ML ZrS₃/graphite | ML-r²SCAN+rVV10 | unrelaxed work of separation W_sep: 0.32 J/m^2
monolayer MoS2 on NbS2 | ML-r²SCAN+rVV10 | unrelaxed work of separation W_sep: 0.32 J/m^2
ML ZrS₂/NbS₂ | ML-r²SCAN+rVV10 | unrelaxed work of separation W_sep: 0.26 J/m^2
monolayer GaTe on Ir(111) | ML-r²SCAN+rVV10 | unrelaxed work of separation W_sep: 1.23 J/m^2
ML SnO/TiSe₂ | ML-r²SCAN+rVV10 | unrelaxed work of separation W_sep: 0.24 J/m^2
monolayer WSSe (Se side down) on Zn(0001) | ML-r²SCAN+rVV10 | unrelaxed work of separation W_sep: 0.43 J/m^2
monolayer PdS2 on Nb(110) | ML-r²SCAN+rVV10 | unrelaxed work of separation W_sep: 6.21 J/m^2
ML PdS₂/Fe(110) | ML-r²SCAN+rVV10 | unrelaxed work of separation W_sep: 3.27 J/m^2